compound & symmetry & theory & largest longitudinal e [C/m²] \\
\hline
MgCu2SiSeS3 & Cm & ML-DFT (r2SCAN) & 0.30 \\
TiZnMg2S4 & I-42m & ML-DFT (r2SCAN) & 0.19 \\